# Values estimated by a neural network for materials that may not exist (not first-principles results)

Ti₃C₂Cl₂/1L-h-BN | ML-r²SCAN+rVV10 with HSE06 band edges (remark: this method failed a lab check) | electron Schottky barrier: 3.57 eV
Cr(110)/1L-PbI₂ | ML-r²SCAN+rVV10 with HSE06 band edges (remark: this method failed a lab check) | electron Schottky barrier: 1.04 eV
Zn(101̄0)/1L-SnSe₂ | ML-r²SCAN+rVV10 with HSE06 band edges (remark: this method failed a lab check) | electron Schottky barrier: 0.06 eV
NbS₂/1L-WSe₂ | ML-r²SCAN+rVV10 with HSE06 band edges (remark: this method failed a lab check) | electron Schottky barrier: 1.92 eV
Td-MoTe₂/1L-PtS₂ | ML-r²SCAN+rVV10 with HSE06 band edges (remark: this method failed a lab check) | electron Schottky barrier: 0.71 eV
TiSe₂/1L-BiOCl | ML-r²SCAN+rVV10 with HSE06 band edges (remark: this method failed a lab check) | electron Schottky barrier: 0.79 eV
Tl(101̄0)/1L-phosphorene | ML-r²SCAN+rVV10 with HSE06 band edges (remark: this method failed a lab check) | electron Schottky barrier: 0.31 eV
Cd(0001)/1L-BiOCl | ML-r²SCAN+rVV10 with HSE06 band edges (remark: this method failed a lab check) | electron Schottky barrier: -0.36 eV
Pb(100)/1L-SnSe | ML-r²SCAN+rVV10 with HSE06 band edges (remark: this method failed a lab check) | electron Schottky barrier: 0.65 eV
monolayer SnS2 on VTe2 | ML-r²SCAN+rVV10 with HSE06 band edges (remark: this method failed a lab check) | electron Schottky barrier: 0.26 eV
Ir(110)/1L-MoSSe (S side down) | ML-r²SCAN+rVV10 with HSE06 band edges (remark: this method failed a lab check) | electron Schottky barrier: 0.74 eV
monolayer MoSSe (Se side down) on Ti2CCl2 | ML-r²SCAN+rVV10 with HSE06 band edges (remark: this method failed a lab check) | electron Schottky barrier: 1.10 eV
Fe(110)/1L-BiOCl | ML-r²SCAN+rVV10 with HSE06 band edges (remark: this method failed a lab check) | electron Schottky barrier: -0.40 eV
TiSe₂/1L-ZrS₂ | ML-r²SCAN+rVV10 with HSE06 band edges (remark: this method failed a lab check) | electron Schottky barrier: 0.48 eV
Ag(100)/1L-PdS₂ | ML-r²SCAN+rVV10 with HSE06 band edges (remark: this method failed a lab check) | electron Schottky barrier: 0.45 eV
Y(0001)/1L-arsenene | ML-r²SCAN+rVV10 with HSE06 band edges (remark: this method failed a lab check) | electron Schottky barrier: 1.11 eV